Estimates from a network trained on simulations for possibly hypothetical materials:

With ML-r²SCAN+rVV10, we obtain for amorphous Ta44Co29B27 oxide (remark: a learned potential made the glass) a formation energy per atom (E_form) of -2.64 eV/atom.

With ML-r²SCAN+rVV10, we obtain for non-crystalline SiN0.429 (density 2.604 g/cm³) (remark: a learned potential made the glass) a formation energy per atom (E_form) of -0.37 eV/atom.

With ML-r²SCAN+rVV10, we obtain for amorphous Mo78Nb22 oxide (remark: a learned potential made the glass) a formation energy per atom (E_form) of -2.35 eV/atom.

With ML-r²SCAN+rVV10, we obtain for non-crystalline ITZO (In:Sn:Zn = 64:28:8) (remark: a learned potential made the glass) a formation energy per atom (E_form) of -1.76 eV/atom.

With ML-r²SCAN+rVV10, we obtain for non-crystalline Si-Ba-Ge-Zr-O (cation ratio Si:Ba:Ge:Zr = 54:31:9:6) (remark: a learned potential made the glass) a formation energy per atom (E_form) of -3.05 eV/atom.

Calculations on non-crystalline ITZO (Zn:Sn:In = 78:14:8) with ML-r²SCAN+rVV10 (remark: a learned potential made the glass) yield a formation energy per atom (E_form) of -1.61 eV/atom.

Calculations on non-crystalline Si-Ti-Al-O (cation ratio Si:Ti:Al = 52:32:16) with ML-r²SCAN+rVV10 (remark: a learned potential made the glass) yield a formation energy per atom (E_form) of -3.07 eV/atom.

Calculations on non-crystalline Hf18.6Si13.7Sc2.8O57.1N7.8 with ML-r²SCAN+rVV10 (remark: a learned potential made the glass) yield a formation energy per atom (E_form) of -3.15 eV/atom.

Calculations on amorphous Ta76Si11Zr13 at 2.851 g/cm³ with ML-r²SCAN+rVV10 (remark: a learned potential made the glass) yield a formation energy per atom (E_form) of 0.29 eV/atom.

Calculations on non-crystalline gallium-bismuth-selenium (11 at.% Ga, 11 at.% Bi and 78 at.% Se) with ML-r²SCAN+rVV10 (remark: a learned potential made the glass) yield a formation energy per atom (E_form) of -0.17 eV/atom.

With ML-r²SCAN+rVV10, we obtain for amorphous Se82Ge18 oxide (remark: a learned potential made the glass) a formation energy per atom (E_form) of -1.17 eV/atom.

With ML-DFT-r2SCAN, we obtain for amorphous cobalt-yttrium-boron (45 at.% Co, 31 at.% Y and 24 at.% B) (remark: a learned potential made the glass) a formation energy per atom (E_form) of -0.10 eV/atom.

Calculations on amorphous Y91Ta5Hf4 oxide with ML-r²SCAN+rVV10 (remark: a learned potential made the glass) yield a formation energy per atom (E_form) of -3.77 eV/atom.

With ML-r²SCAN+rVV10, we obtain for non-crystalline Si-La-P-O (cation ratio Si:La:P = 68:28:4) (remark: a learned potential made the glass) a formation energy per atom (E_form) of -3.19 eV/atom.

With ML-r²SCAN+rVV10, we obtain for amorphous Se61Ba39 oxide (remark: a learned potential made the glass) a formation energy per atom (E_form) of -1.88 eV/atom.

Calculations on amorphous Ga60Ge23Sn17 oxide with ML-r²SCAN+rVV10 (remark: a learned potential made the glass) yield a formation energy per atom (E_form) of -1.87 eV/atom.

Calculations on amorphous Zn46Sn43As7In4 oxide with ML-r²SCAN+rVV10 (remark: a learned potential made the glass) yield a formation energy per atom (E_form) of -1.69 eV/atom.

With ML-r²SCAN+rVV10, we obtain for non-crystalline gallium-silicon-sulfur (27 at.% Ga, 23 at.% Si and 50 at.% S) (remark: a learned potential made the glass) a formation energy per atom (E_form) of -0.45 eV/atom.

With ML-r²SCAN+rVV10, we obtain for non-crystalline Sn-In-W-O (cation ratio Sn:In:W = 66:27:7) (remark: a learned potential made the glass) a formation energy per atom (E_form) of -1.80 eV/atom.

With ML-r²SCAN+rVV10, we obtain for non-crystalline Zr32.5Hf1.7O60.5N5.3 (remark: a learned potential made the glass) a formation energy per atom (E_form) of -3.48 eV/atom.

With ML-r²SCAN+rVV10, we obtain for amorphous Sb39Ti6Te55 (remark: a learned potential made the glass) a formation energy per atom (E_form) of -0.05 eV/atom.

With ML-r²SCAN+rVV10, we obtain for non-crystalline tantalum-arsenic-selenium (37 at.% Ta, 40 at.% As and 23 at.% Se) (remark: a learned potential made the glass) a formation energy per atom (E_form) of -0.45 eV/atom.

Calculations on non-crystalline Sn-Nb-Al-Y-O (cation ratio Sn:Nb:Al:Y = 42:22:22:14) with ML-r²SCAN+rVV10 (remark: a learned potential made the glass) yield a formation energy per atom (E_form) of -2.60 eV/atom.

Calculations on non-crystalline tin-germanium-arsenic (49 at.% Sn, 6 at.% Ge and 45 at.% As) with ML-r²SCAN+rVV10 (remark: a learned potential made the glass) yield a formation energy per atom (E_form) of 0.02 eV/atom.